Output of a DFT surrogate for known or invented materials (not first-principles results):

With ML-r2SCAN+rVV10, we obtain for CuNiSe$_2$ (P$\bar{4}$m2) a real part ε$_1$ of the complex permittivity for 633 nm light of -7.0.
Calculations on Sc8Sn4Pd3Rh (P42/mmc) with ML-r2SCAN+rVV10 yield a real part ε$_1$ of the complex permittivity for 633 nm light of 1.8.